- Te0.65Ge0.27Y0.08 glass: ML-r2SCAN+rVV10 (remark: a learned potential made the glass) formation energy -0.10 eV/atom
- Mn2BeSi3 (No. 109): ML-HSE06 estimated band gap 1.23 eV
- Zn0.44In0.29B0.27O1.28 glass: ML-r2SCAN+rVV10 (remark: a learned potential made the glass) formation energy -1.93 eV/atom
- Ba2LiGeSi2(012) slab (No. 69): ML-r2SCAN surface energy 0.65 J/m²